Values estimated by a neural network (not simulated directly):

Pb (100) contact to ML ZrNCl by ML-r2SCAN+rVV10 with HSE06 band edges (remark: this method failed a lab check) => electron barrier 0.17 eV
Sr2SiS4 [P21], (10-1) surface by ML-r2SCAN+rVV10 => ionization energy 4.86 eV
WTi3RbK9Cl24 [I-4] by ML-r2SCAN+U+rVV10 => formation energy -2.00 eV per atom
CrAgGeS3 [Cmcm], evaluated at temperature T = 300 K by ML-r2SCAN+rVV10 => isotopically pure lattice thermal conductivity 2.76 W/(m K)
Pt2DySi2 [I4/mmm] by ML-r2SCAN meta-GGA => plasma frequency 5.40 eV
ReHg6Mg7Te14 [R3] by ML-r2SCAN+rVV10 => bulk modulus 40.6 GPa
Zn6Co6Hf [Immm] by ML-r2SCAN meta-GGA => formation energy -0.11 eV per atom
CaTi2O4 (001) (Cmcm) deposited on Zn3P2 (100) (P4_2/nmc), lattice match 2 by ML-r2SCAN+rVV10 with HSE06 band edges (remark: this method failed a lab check) => electron barrier 0.72 eV
Cu4Ti2RbCs3Te8 [I-4], interstitial Te diffusion, path: the easiest by ML-HSE06 on a learned potential's paths => migration barrier 0.39 eV
KNaMo3O10 [Pnma] by ML-r2SCAN+U => bulk modulus 40.1 GPa
TlCaB5O10 [P21/c] by ML-r2SCAN meta-GGA => formation energy -2.45 eV per atom
Fm-3m Ba2MgWO6(111) on P21/c ZrO2(110) by ML-r2SCAN+rVV10 (remark: this method failed a lab check) => work of separation 1.79 J/m²
WSn2 [I4/mcm], (110) surface by ML-r2SCAN meta-GGA => work function 4.39 eV
RuBa10O11 [Immm] by ML-r2SCAN meta-GGA => hole mass 4.6 m_e
ZrLu4Ge2O12 [C2/m] by ML-HSE06 hybrid DFT => formation energy -3.07 eV per atom
Li6Ge2O7 [P2_1/c] by ML-r2SCAN meta-GGA => shear modulus 41.5 GPa